interface of BiLuO3 with Ba0.5Pb0.5Hf0.5Ti0.5O3, pseudomorphic on La0.5Bi0.5In0.5Y0.5O3(001) by an ML model of a dielectric-dependent hybrid + spin-orbit coupling (remark: this method failed a lab check) → electron barrier from the first layer into the second -0.47 eV
interface of β-In0.5Al1.5O3 with β-AlGa0.5In0.5O3, pseudomorphic on β-Al0.75Ga1.25O3(010) by an ML model of a dielectric-dependent hybrid + spin-orbit coupling (remark: this method failed a lab check) → electron barrier from the first layer into the second -0.83 eV
interface of LaSc0.25Al0.75O3 with Ag0.5K0.5SbO3, pseudomorphic on SrTiO3(001) by an ML model of a dielectric-dependent hybrid + spin-orbit coupling (remark: this method failed a lab check) → electron barrier from the first layer into the second -4.04 eV
β-Al0.75In0.5Ga0.75O3/β-Al0.25Ga1.75O3 on β-Al1.25In0.5Ga0.25O3(001) by an ML model of a dielectric-dependent hybrid + spin-orbit coupling (remark: this method failed a lab check) → electron barrier from the first layer into the second 0.10 eV